Within ML-r2SCAN, ZnSe(001) covered by In is found to have an interfacial energy σ of -0.02 J/m².
InGaP2(110) covered by TiRe was studied in ML-r2SCAN, where its interfacial energy σ equals 0.09 J/m².
Within ML-r2SCAN, BAs(110) covered by CaSi is found to have an interfacial energy σ of -0.18 J/m².
Within ML-r2SCAN, AlN(000-1) covered by Ti4P3 is found to have an interfacial energy σ of 2.22 J/m².
6H-SiC(0001) covered by Mo3Si was studied in ML-r2SCAN, where its interfacial energy σ equals 2.26 J/m².
Within ML-r2SCAN, CaSi on GaSb(110) is found to have an interfacial energy σ of -0.28 J/m².
InP(100) covered by WN was studied in ML-r2SCAN, where its interfacial energy σ equals -1.06 J/m².
InP(100) covered by ZrIr2 was studied in ML-r2SCAN, where its interfacial energy σ equals 0.40 J/m².
CdSe(0001) covered by CoGa was studied in ML-r2SCAN, where its interfacial energy σ equals 0.67 J/m².
Within ML-r2SCAN, InAlAs2(001) covered by TiAl2 is found to have an interfacial energy σ of 0.86 J/m².
TaSi2 on GaN(10-10) was studied in ML-r2SCAN, where its interfacial energy σ equals 1.91 J/m².
Within ML-r2SCAN, IrGe on AlAs(110) is found to have an interfacial energy σ of 0.90 J/m².
Sr on ZnO(10-10) was studied in ML-r2SCAN, where its interfacial energy σ equals -4.59 J/m².
InAlAs2(001) covered by TaGe2 was studied in ML-r2SCAN, where its interfacial energy σ equals 1.20 J/m².
Within ML-r2SCAN, InGaAs2(110) covered by NbS is found to have an interfacial energy σ of 0.32 J/m².
MoB on α-Ga2O3(11-20) was studied in ML-r2SCAN, where its interfacial energy σ equals 1.27 J/m².